Q: What does ML-DFT (r2SCAN) give for amorphous magnesium silicon aluminum oxide (Si/(Mg+Si+Al) = 0.36, Al/(Mg+Si+Al) = 0.16) (remark: a learned potential made the glass)?
A: The formation energy is -2.96 eV atom⁻¹.

Task: estimate the ML-r2SCAN+rVV10 result for monoclinic BeMg2Te3 (Cc) (T/K = 300).
Answer: lattice contribution to thermal conductivity in the isotopically pure limit 12.5 W/m-K